Properties predicted by machine learning for possibly hypothetical materials

Calculations on N on the O site in hafnium oxide in P2₁/c, monoclinic with ML-HSE06 (remark: further charges may be stable) yield a transition level below conduction band (0/-1) of 3.59 eV. Calculations on NiRhPt₆ in P4/mmm, tetragonal with ML-r²SCAN yield a reflectance (650 nm) of 75.6 %. Calculations on a neutral S monovacancy in H₆Te₃S in C2/m, monoclinic with ML-r²SCAN yield a change of the net moment by a vacancy of -0.003 μB. With ML-r²SCAN, we obtain for HfW₂As in Cmcm, orthorhombic a longitudinal sound speed of 4.71 km/s. Calculations on Ce₂AlFeO₆ in P2₁/c, monoclinic with ML-r2SCAN+U shifted to the HSE06 gap yield a Abbe number of 13.5. Calculations on Ge₂Bi₆Te₁₁Se₄ in P1̄, triclinic with ML-r2SCAN+rVV10 yield a density of 6.92 g/cm³. Calculations on CuCd2BS4 in P-1 with ML-r²SCAN yield a density of 4.59 g/cm³. Calculations on Ba₂GdNb₂Si₄O₁₄ in P1, triclinic with ML-r2SCAN+U yield a distance to the next valence band of its spin of 0.384 eV.